- omega-Hf, S in dilute solid solution: ML-r2SCAN enthalpy of dissolution of the solute from its elemental form -0.6 eV
- SnCuGa2 (P4/mmm): ML-r2SCAN predicted electronic band gap 0.0 eV
- glassy Ge₄₃As₁₁Se₂₅S₂₁: ML-r2SCAN with HSE06's shift (remark: a learned potential made the glass; this method failed a lab check) predicted E_g (Tauc) 1.0 eV
- monoclinic Ga(SO₄)F (C2/c): ML-r2SCAN+rVV10 bulk modulus B 80 GPa
- In (I4/mmm), dilute Hf solute: ML-r2SCAN enthalpy of dissolution of the solute from its elemental form 0.1 eV
- trigonal Sm₂S₂(CN₂) (P3̄m1), migration of the S vacancy, ion charge: -2, path: the easiest: ML-r2SCAN on a learned potential's paths barrier height for migration 1.1 eV
- TiV2Tc3 (Cmmm), (010) surface: ML-r2SCAN workfunction 4.6 eV
- Ca₃Ni gate on a-SiO₂: ML-r2SCAN (remark: a learned potential made the glass; this method failed a lab check) effective work function (EWF) 3.0 eV
- trigonal HgInSI (P3m1), (011̄3)-oriented surface: ML-r2SCAN+rVV10 surface energy 0.3 J/m^2
- tetragonal lithium magnesium arsenide LiMgAs (P4/nmm), T = 300 K: ML-r2SCAN lattice thermal conductivity without isotope scattering 5 W/m·K
- CuSi₂NH₂Br bilayer: ML-r2SCAN+rVV10 (remark: this method failed a lab check) separation work 0.26 J/m^2
- orthorhombic VRu₂Ir intermetallic (Cmcm): ML-r2SCAN+rVV10 shear modulus of elasticity 170 GPa
- glassy 55Al₂O₃-45BaO (mol%): ML-r2SCAN+rVV10 (remark: a learned potential made the glass) ΔE_form -3.2 eV per atom
- triclinic Te₂O₃Cl₂ (P1̄): ML-r2SCAN+D4 bulk modulus B 26 GPa
- monoclinic Li₂La₂ZnNiF₁₂ (P2₁/c): ML-r2SCAN electron effective mass m* 39 mₑ
- monoclinic YTa(TeO₄)₂(SO₄) (Cc): ML-r2SCAN E_f -2.0 eV per atom